CuPd4 (I4/m) / ML-DFT (r2SCAN) / formation energy per atom -0.03 eV per atom
Sc2Be15Si2 (R-3m) / ML-DFT (r2SCAN) / estimated electronic band gap 0.00 eV
(CF3)(BF4) (R3m) / ML-r2SCAN+rVV10 / G 5.5 GPa
O9Si4Sr (P-6c2) / ML-r2SCAN and HSE06 / static dielectric constant ε_0 7.6